crystal; method; remark; electron barrier from the first layer into the second [eV]
interface of GaAs1−xSbx (x = 0.0625) with AlAs1−xPx (x = 0.25), strained to MgS0.9375Te0.0625 (110); ML-HSE06 + spin-orbit coupling; this method failed a lab check; 0.15
interface of Si with Zn0.5Mg0.5S0.5Se0.5, strained to GaAs (110); ML-HSE06 + spin-orbit coupling; this method failed a lab check; 0.37
interface of MgS1−xSex (x = 0.125) with In0.9375Al0.0625As0.4375P0.5625, strained to GaAs (001); ML-HSE06 + spin-orbit coupling; this method failed a lab check; -0.83
interface of InxGa1−xAs (x = 0.5625) with InxAl1−xP (x = 0.375), strained to GaAs (001); ML-HSE06 + spin-orbit coupling; this method failed a lab check; 0.46
In0.4375Al0.5625As/In0.5Al0.3125Ga0.1875P on InP(001); ML-HSE06 + spin-orbit coupling; this method failed a lab check; 0.08
AlP/Zn0.5Mg0.5S0.5Se0.5 on GaAs(001); ML-HSE06 + spin-orbit coupling; this method failed a lab check; 0.46
interface of AlxGa1−xN (x = 0.8125) with In0.125Al0.5Ga0.375N, strained to GaN (0001); ML-HSE06 + spin-orbit coupling; this method failed a lab check; -0.85
Ge/Zn0.25Cd0.25Mg0.5S on GaAs0.4375P0.5625(001); ML-HSE06 + spin-orbit coupling; this method failed a lab check; 0.03
interface of InxAl1−xAs (x = 0.5625) with InP, strained to In0.125Al0.875Sb (001); ML-HSE06 + spin-orbit coupling; this method failed a lab check; -0.06
interface of In0.125Al0.875As0.5625Sb0.4375 with AlAs, strained to GaAs (001); ML-HSE06 + spin-orbit coupling; this method failed a lab check; 0.03
Ge0.96875Sn0.03125/Si on Si0.90625Sn0.09375(110); ML-HSE06 + spin-orbit coupling; this method failed a lab check; -0.32
interface of In0.5625Al0.1875Ga0.25As with Zn0.875Mg0.125S0.3125Te0.6875, strained to InP (001); ML-HSE06 + spin-orbit coupling; this method failed a lab check; 0.77
Zn0.75Mg0.25Se/Si0.59375Ge0.40625 on GaAs(110); ML-HSE06 + spin-orbit coupling; this method failed a lab check; -0.22
interface of In0.4375Ga0.5625As0.625P0.375 with InxGa1−xP (x = 0.5625), strained to Si0.5Ge0.5 (001); ML-HSE06 + spin-orbit coupling; this method failed a lab check; 0.22
ZnS0.25Se0.75/AlAs0.625P0.375 on GaAs(001); ML-HSE06 + spin-orbit coupling; this method failed a lab check; -0.05
interface of InP with InxAl1−xAs (x = 0.5625), strained to GaSb (001); ML-HSE06 + spin-orbit coupling; this method failed a lab check; 0.09